Neural-network predictions for known or invented materials:

MgBeTe2 in Pna21, Tl on Be's site; an ML model of the study of a defect (r²SCAN, against HSE06's band edges, with one trapped carrier's self-interaction removed) (remark: further charges may be stable); defect's formation energy in mid-gap, under the growth that favours it: 1.06 eV